Output of a DFT surrogate for real and hypothetical materials (not first-principles results).

ML-DFT-HSE06 run on NaGaCl2F2 (Cmcm) finished: estimated band gap = 5.75 eV
ML-r2SCAN+rVV10 run on YbSb2S4 (Pnma) finished: estimated band gap = 0.00 eV
ML-DFT-r2SCAN run on Zn/a-Al2O3 (remark: a learned potential made the glass; this method failed a lab check) finished: effective work function = 3.88 eV
ML-r2SCAN+U and PBEsol+U run on CoSc4B2O10 (P21/c) finished: static dielectric constant = 16.2
ML-r2SCAN+rVV10 with HSE06 band edges run on 1L PbI2 on a NbS2 electrode (remark: this method failed a lab check) finished: electron barrier = 1.93 eV
ML-DFT-r2SCAN run on Sr2Mg3Re3H7F18 (P-1) finished: static dielectric constant = 7.0
ML-DFT-r2SCAN run on UVS3 (Pnma) finished: electronic permittivity by r2SCAN = 12.9
ML-r2SCAN on a learned potential's paths run on Cu8Ge8Bi14Se35S6 (P21/c), germanium vacancy (V_Ge) diffusion, ion charge: 2, path: the easiest finished: migration barrier = 1.48 eV